Rough figures, taken from calculations and perturbed at random

Formula  Symmetry  Case  Method  Remark  Result
alpha-Al2O3  R-3c  Mg on Al's site next to Ti on Al's site  approximate HSE06  -  binding energy for all-neutral constituents 4.1 eV
cubic Sc2O3  Ia-3  Al_Sc-Zr_Sc complex  approximate HSE06  -  binding energy (attraction positive) for Al_Sc(0) + Zr_Sc(-1) → Al_Sc–Zr_Sc(-1) 0.32 eV
bixbyite In2O3  Ia-3  nearest-neighbour pair of substitutional Zn on the In site and an interstitial F atom  approximate HSE06  Zn_In–F_i(0) can rearrange into a lower defect; the host may rearrange around Zn_In–F_i(0); Zn_In–F_i can rearrange into a lower defect  transition level above valence band (0/-1) 0.67 eV
BN  -  Sn interstitial, q = +2, hexagonal  approximate HSE06  -  hopping barrier for long-range diffusion (within the (0 0 1) plane) 0.57 eV
wurtzite GaN  P63mc  Ga vacancy  approximate HSE06  -  -2/-3 thermodynamic level below the CBM 1.42 eV
monoclinic HfO2  P21/c  La_Hf-F_i pair  approximate HSE06  F_i can rearrange into a lower defect  binding energy of the -2 complex 0.53 eV
bixbyite Y2O3  -  Al_Y-Al_Y complex  approximate HSE06  the host may rearrange around Al_Y–Al_Y(+2)  +2/+1 level below the conduction band minimum 4.93 eV
α-quartz SiO2  -  complex of nitrogen at an oxygen site and phosphorus in place of one silicon atom  approximate HSE06  -  pair binding energy for a Fermi level at mid-gap 2.54 eV
wurtzite AlN  P63mc  B on Al's site next to a vacancy of N  approximate HSE06  B_Al–v_N can rearrange into a lower defect  binding energy in the neutral charge state 0.61 eV
diamond cubic Si  Fd-3m  In on Si's site next to Pt on Si's site  approximate HSE06  -  transition level above valence band (0/-1) 0.36 eV
HfZrO4  Pc  Al_Hf-F_O pair, an ordered alloy  approximate HSE06  -  binding energy of the complex formed via Al_Hf(-1) + F_O(+1) → Al_Hf–F_O(0) 0.4 eV
Ti  P63/mmc  interstitial O atom, hcp  approximate r2SCAN  -  migration enthalpy (in all three dimensions) 2.41 eV
4H-SiC  -  complex of P at a Si site and a C_i interstitial  approximate HSE06  -  (0/-1) level measured from the valence band maximum 2.26 eV
rutile GeO2  -  complex of antimony at a germanium site and a missing germanium atom  approximate HSE06  v_Ge(-4) may not be converged; v_Ge can rearrange into a lower defect  energy gain upon Sb_Ge(+1) + v_Ge(-4) → Sb_Ge–v_Ge(-3) 1.7 eV
Y3Al5O12  Ia-3d  interstitially diffusing Cr in charge state +3, garnet, unpaired electrons: 3  approximate HSE06  -  hopping barrier for long-range diffusion (in all three dimensions) 1.83 eV
wurtzite ZnO  -  S on O's site next to a vacancy of Zn  approximate HSE06  S_O–v_Zn can rearrange into a lower defect  Fermi-level-dependent binding energy at mid-gap 1.32 eV
monoclinic ZrO2  -  complex of substitutional Ca on the Zr sublattice and substitutional N on the O sublattice  approximate HSE06  the host may rearrange around Ca_Zr–N_O(0)  fixed-charge binding energy for Ca_Zr(-2) + N_O(+2) → Ca_Zr–N_O(0) 0.76 eV
Co  P63/mmc  Ta_Co + V_Co complex, hcp  approximate r2SCAN  -  migration barrier (in all three dimensions) 1.3 eV
rock-salt MgO  -  nearest-neighbor pair of a missing O atom and Na on the Mg site  approximate HSE06  -  binding energy (positive if they attract) (Fermi level at the valence band's top) 1.44 eV
SrTiO3  I4/mcm  zirconium migration by the interstitial mechanism, tetragonal, charge +4  approximate HSE06  -  kinetic barrier to long-range diffusion (in all three dimensions) 2.89 eV
cubic diamond (C)  -  phosphorus atom occupying a carbon site paired with interstitial hydrogen  approximate HSE06  -  association energy for P_C(+1) + H_i(0) → P_C–H_i(+1) -0.08 eV
InGaZnO4  P2/m  interstitial F next to interstitial F, an ordered alloy  approximate HSE06  F_i can rearrange into a lower defect  binding energy of the -2 complex 0.01 eV
ZrSiO4  I41/amd  yttrium atom occupying a zirconium site beside yttrium replacing a zirconium atom  approximate HSE06  -  transition level above valence band (-1/-2) 0.75 eV
hafnon, HfSiO4  -  Ti_Hf substitutional defect immediately neighbouring a vacant Si site  approximate HSE06  Ti_Hf–v_Si(0) can rearrange into a lower defect; the host may rearrange around Ti_Hf–v_Si(0); Ti_Hf–v_Si can rearrange into a lower defect; v_Si(0) can rearrange into a lower defect; v_Si can rearrange into a lower defect  binding energy (positive if they attract) (between neutral defects) 0.13 eV